Surrogate-model predictions for known or invented materials (not first-principles results)

## trigonal WAs2Te2 (space group P3m1), point defect H_i
an ML model of the study of a defect (r2SCAN+rVV10, against HSE06's band edges) results
remark: further charges may be stable
defect formation enthalpy at mid-gap EF under the growth conditions most favourable to the defect: 1.3 eV